These calculated values have been blurred a little, so none is exact

approximate HSE06 predicts that a nearest-neighbor pair of Ti replacing a Hf atom and a Si atom occupying a Hf site in HfO2 [Pca21] (remark: Si_Hf–Ti_Hf(-4) may not be converged) has a binding energy (Fermi level at the conduction band's bottom) of -0.19 eV.

approximate HSE06 predicts that the S_Si-Ni_i pair in silicon has a binding energy of the +1 complex of 0 eV.

approximate r2SCAN predicts that Cu migration by the interstitial mechanism in Al2O3 [R-3c] (corundum, charge +1) has an activation energy for migration (within the (0 0 1) plane) of 1.64 eV.